A fitted model's guesses for possibly hypothetical materials (not first-principles results).

Compound  Symmetry  Case  Theory  Result
Ga-Ag-Ru compound Ga6Ag9Ru35  I-4, tetragonal  (100)-oriented surface  ML-r2SCAN  adsorption energy of H2O by r2SCAN -0.43 eV
Ru3Pb5O10 (ruthenium lead oxide)  Cmm2, orthorhombic  (112)-oriented surface  an ML model of the study of adsorption in HSE06 (starting from r2SCAN's structures)  adsorption energy of H by HSE06 -0.92 eV
Hf-Os-Zn compound Hf3Os2Zn3  P-62m, hexagonal  (10-10)-oriented surface  ML-RPBE  adsorption energy of OH by RPBE -1.82 eV
EuMn4Si12 (europium manganese silicide)  Cmmm, orthorhombic  (001)-oriented surface  ML-RPBE  adsorption energy of CH3 by RPBE 0.37 eV
HfAg3  P4/nmm  (100) surface  ML-r2SCAN  adsorption energy of N by r2SCAN -1.64 eV
Li2IrSi3 (lithium iridium silicide)  P63/mmc, hexagonal  (20-21)-oriented surface  ML-RPBE  adsorption energy of O by RPBE -1.44 eV
Hf2Ti3GeO12  Cmce  (001) surface  ML-RPBE  adsorption energy of H by RPBE 0.10 eV
SnP (tin phosphide)  Fm-3m, cubic  (100)-oriented surface  ML-RPBE  adsorption energy of COOH by RPBE 0.09 eV